Crystal  Space group  Case  Theory  Remark  Result
zircon-type HfSiO4 (100) contacted by fcc Co (100)  -  -  ML-r²SCAN+rVV10 with HSE06 band edges  this method failed a lab check  electron barrier height 2.6 eV
trigonal Cu-Ni-Pd-Pt compound Cu2Ni3Pd24Pt4  P312, trigonal  -  ML-DFT-r2SCAN  -  shear elastic modulus 59 GPa
hexagonal Y2BP3O12  P63/m, hexagonal  -  ML-r²SCANh  without LO-TO splitting  highest Γ-point phonon frequency 1371 cm^-1
cubic Ni-Hf-Al compound Ni2HfAl  Fm-3m, cubic  one aluminum and one nickel atom with their lattice sites swapped, charge: 0  ML-DFT-r2SCAN  -  formation energy of a close antisite pair 1.5 eV
orthorhombic Sr-Au-Bi compound SrAu2Bi (001)  Pmmn, orthorhombic  -  ML-r²SCAN+rVV10  -  workfunction 3.6 eV
CaMgMo2O8  I41/a  -  ML-r²SCAN+U  -  bulk modulus B_0 86 GPa
monoclinic Hg3Mg3(AsO4)4  Cm, monoclinic  -  ML-DFT-HSE06  -  electronic dielectric constant 3.3
rhombohedral Ti6C5Sb  R3m, rhombohedral  -  ML-DFT-r2SCAN  -  bulk modulus B_0 203 GPa
trigonal SrZnPH  P3m1, trigonal  -  ML-DFT-r2SCAN  -  average electron effective mass 0.4 m_e
tetragonal La2Pd4GeSb3  P-4m2, tetragonal  -  ML-DFT-r2SCAN  without LO-TO splitting  highest Γ-point phonon frequency 208 cm^-1
Y2SiO5 (001)/Sb (0001) interface  -  -  ML-r²SCAN+rVV10  this method failed a lab check  reversible work per unit area to separate the interface into two free surfaces 0.4 J m⁻²
BiF3  R-3c  at 300 K  ML-DFT-r2SCAN  -  isotopically pure lattice thermal conductivity 1.5 W/(m K)
tetragonal Sr-Pd compound Sr3Pd2 (110)  I4/mmm, tetragonal  -  ML-DFT-r2SCAN  -  workfunction 2.5 eV
melt-quenched amorphous 61.3Ta2O5·38.7BaO  -  -  ML-r²SCAN+rVV10  a learned potential made the glass  volumetric mass density 7.2 g cm⁻³
tetragonal InGaAs2 (100) [zincblende (110)] contacted by cubic LuRh2 (110)  -  -  ML-r²SCAN+rVV10 with HSE06 band edges  this method failed a lab check  electron barrier height 0.1 eV
LaY/a-SiO2 stack  -  -  ML-DFT-r2SCAN  a learned potential made the glass; this method failed a lab check  effective workfunction Φ_eff 3.2 eV
triclinic ZnCoCuWO6  P-1, triclinic  -  ML-DFT-HSE06  -  estimated E_gap 2.8 eV
orthorhombic Mg2InSbN4  Pmn21, orthorhombic  Li dopant on a Mg site (Li_{Mg})  ML-DD-RSH-CAM  further charges may be stable  (0/1−) thermodynamic transition level above the valence band edge 1.3 eV
hexagonal Na6Mg2CdTe4Se2  P63mc, hexagonal  -  ML-r²SCAN+rVV10  -  shear elastic modulus 12 GPa
orthorhombic distrontium germanide  Pnma, orthorhombic  -  ML-DFT-r2SCAN  without LO-TO splitting  highest Γ-point phonon frequency 162 cm^-1
PtS2 monolayer/Os (10-10) interface  -  -  ML-r²SCAN+rVV10  -  energy per unit area to separate the interface into unrelaxed slabs 3.0 J m⁻²
Fm-3m NiSi2(110) on I-42d CuInS2(103)  -  -  ML-r²SCAN+rVV10  this method failed a lab check  work per unit area to separate the interface into two free surfaces 1.2 J m⁻²
amorphous Sn61S39  -  -  ML-r²SCAN+rVV10  a learned potential made the glass  formation energy -0.2 eV atom⁻¹
crystalline MoZrC2 on amorphous HfO2 with 2 O/nm² between them  -  -  ML-DFT-r2SCAN  a learned potential made the glass; this method failed a lab check  effective workfunction Φ_eff 3.9 eV